Estimates, from a fitted model

Lab notebook, p. 12: BaZr₅O₁₁, ML-estimated Debye temperature Θ_D = 532 kelvin
Lab notebook, p. 12: CsFeBTe₃, ML-estimated melting temperature = 1001 kelvins
Lab notebook, p. 12: Ho6SeS10, ML-estimated E_g = 2.4 eV
Lab notebook, p. 12: BaMoSe₄, ML-estimated enthalpy of formation ΔH_f = -0.9 eV per atom
Lab notebook, p. 12: Si₃Ru₂O₉, ML-estimated thermal conductivity k = 9.0 W/(m K)
Lab notebook, p. 12: RbAsP₂S₆ (P2₁), ML-estimated E_g = 3.1 eV
Lab notebook, p. 12: Ag₃Ca₂SbO₆, ML-estimated Debye temperature Θ_D = 398 kelvin
Lab notebook, p. 12: CoOsO₃ (Pnma), ML-estimated E_g = 0.68 eV
Lab notebook, p. 12: Ba₂TaGdO₆ (space group Fm3̄m), ML-estimated cell parameter a = 7.7 Å
Lab notebook, p. 12: Ca₃.₅₂Sm₀.₄₈Bi₃, ML-estimated E_g = 1.6 eV
Lab notebook, p. 12: Ag3PrV2O8 (space group P-3m1), ML-estimated cell parameter a = 6.5 Å
Lab notebook, p. 12: BeSbSe₃, ML-estimated E_g = 1.6 eV